Rough figures, taken from calculations and perturbed at random

monoclinic ordered Hf0.5Zr0.5O2 (Pc), W–H defect pair (W(Hf)–H(i)), ordered alloy phase
functional: approximate HSE
remark: some electrons of W_Hf–H_i(-3) may be the host's own
Ec − ε(−2/−3): 0.76 eV

baddeleyite-type hafnia, Ba–F defect pair (BaHf–FO)
functional: approximate HSE
Ec − ε(−1/−3): 0.05 eV

wurtzite AlN (P63mc), Zr on Al's site next to a vacancy of Al
functional: approximate HSE
remark: at or just beyond a band edge in HSE06
Ec − ε(−2/−3): -0.69 eV

α-aluminum oxide, Ga–Cu defect pair (Ga(Al)–Cu(i))
functional: approximate HSE
remark: the host may rearrange around Ga_Al–Cu_i(-1)
Ec − ε(+1/−1): 1.72 eV

4H-SiC (P63mc), Be on Si's site next to interstitial F
functional: approximate HSE
remark: Be_Si–F_i can rearrange into a lower defect
Ec − ε(−1/−3): 0.25 eV